Rough figures, taken from calculations and perturbed at random

[approximate r2SCAN] TiO2 (P42/mnm), N migration by the vacancy mechanism, rutile, on O's site, paired with a vacancy of O, charge +1 (remark: The test that the top is a first-order saddle didn't settle): diffusion barrier (in all three dimensions) = 1.34 eV
[approximate r2SCAN] Ru (P63/mmc), interstitial B, hcp: long-range migration barrier (along [0 0 1]) = 1.92 eV
[approximate r2SCAN] WSe2 (P63/mmc), S_Se + V_Se complex in charge state 0, bulk 2H: migration energy (within the (0 0 1) plane) = 3.94 eV